compound; space group; system; theory; remark; result
Tl(0001)–CuAl2-type Ta2Si(112) interface; -; -; ML-r2SCAN+rVV10; this method failed a lab check; work of interfacial separation per unit area 1.79 J m-2
AlPSb (81.25% Sb)/AlGaSb (93.75% Al) interface on GaSb(001); -; -; ML-HSE06+SOC; this method failed a lab check; conduction-band edge of Al0.9375Ga0.0625Sb above that of AlP0.1875Sb0.8125 0.24 eV
fcc Au(111)/rhombohedral BaTiF6(11-20) interface; -; -; ML-r2SCAN+rVV10 with HSE06 band edges; this method failed a lab check; n-type Schottky barrier 1.11 eV
CaPtH6; F-43m; 300 K; ML-DFT-r2SCAN; -; lattice contribution to thermal conductivity in the isotopically pure limit 4.9 W/m-K
Ru-doped Ir at 900 K; -; -; ML-DFT-r2SCAN; -; segregation free energy at grain boundaries (ΔF_seg) -0.06 eV
Na2Li3Cu2Sb2As; P2_1; -; ML-r2SCAN+rVV10; -; B0 42.8 GPa
Sr2FeCeO6; Fm-3m; -; ML-r2SCAN+U; -; formation enthalpy -2.82 eV/atom
a-(MgO)0.701(Bi2O3)0.299; -; -; ML-r2SCAN+rVV10; a learned potential made the glass; formation energy E_f -2.04 eV/atom
Sr4Bi4Mn2Nb4O23; C2/m; -; ML-r2SCAN+U; -; conduction-band effective mass 1.04 m_0
Mo3Cr8Si8; Pnma; -; ML-DFT-r2SCAN; -; formation enthalpy -0.25 eV/atom
Ce2O2Br3Cl; P3m1; -; ML-r2SCAN+rVV10; -; effective mass of holes 2.27 m_0
β-(In0.125Ga0.875)2O3/β-AlIn0.5Ga0.5O3 interface on β-Al0.5Ga1.5O3(001); -; -; an ML model of a dielectric-dependent hybrid+SOC; this method failed a lab check; valence-band edge of β-In0.25Ga1.75O3 above that of β-AlIn0.5Ga0.5O3 -0.05 eV
amorphous Al53Zn30In17 oxide; -; -; ML-DFT-r2SCAN; a learned potential made the glass; ε(0) 10.7
ScSn2; P63/mmc; neutral Sc vacancy, Sc-rich; ML-DFT-r2SCAN; -; ΔEf 2.08 eV
β-(Al0.75In0.25)2O3/β-AlIn0.5Ga0.5O3 interface on β-Al0.5In0.5GaO3(001); -; -; an ML model of a dielectric-dependent hybrid+SOC; this method failed a lab check; valence-band edge of β-Al1.5In0.5O3 above that of β-AlIn0.5Ga0.5O3 -0.24 eV
La2ReH6; Fm-3m; -; ML-DFT-r2SCAN; -; shear modulus μ 31.8 GPa
Sc7Ag3 (10-11) surface; P6_3mc; -; ML-DFT-r2SCAN; -; WF 3.31 eV
SrLi2Nb2S5; Pbcm; -; ML-DFT-r2SCAN; -; high-frequency dielectric constant ε∞ (r2SCAN) 9.8
Pu2Cd5Ru10Pb3O35; P3m1; -; ML-DFT-r2SCAN; -; B0 170 GPa
β-(In0.125Ga0.875)2O3/β-AlGaO3 interface on β-Al2O3(010); -; -; an ML model of a dielectric-dependent hybrid+SOC; this method failed a lab check; conduction-band edge of β-AlGaO3 above that of β-In0.25Ga1.75O3 1.50 eV
Al2FeSn6F3; R-3m; -; ML-DFT-r2SCAN; -; formation enthalpy -0.90 eV/atom
Cr15Ag; Pm-3m; -; ML-DFT-PBEsol; -; electron-phonon resistivity at 300 K 45.7 μΩ cm
VNiPd2 (101) surface; I4/mmm; -; ML-DFT-PBEsol; -; surface energy σ 2.46 J m-2
cubic LaRh2(110)/cubic NiAl(110) stack; -; -; ML-r2SCAN+rVV10; this method failed a lab check; interface separation energy 3.32 J m-2